Machine-learning estimates, not calculations

zincblende indium monophosphide (F-43m), W_In–Hf_In pair; ML-hybrid DFT (HSE06); binding energy of the complex for neutral defects (positive means attraction) 0.18 eV
ZnTe (F-43m), Al on Zn's site next to interstitial Na; ML-hybrid DFT (HSE06) (remark: shallow levels aren't counted); (2+/0) level relative to the valence band maximum 2.14 eV
wurtzite GaN (P63mc), F on N's site next to Mo on Ga's site; surrogate hybrid DFT (HSE06) (remark: shallow levels aren't counted); (+/0) level relative to the valence band maximum 2.53 eV
fcc platinum (Fm-3m), vacancy-mediated Sb diffusion on the Pt sublattice; ML-DFT (r2SCAN); migration barrier 1.33 eV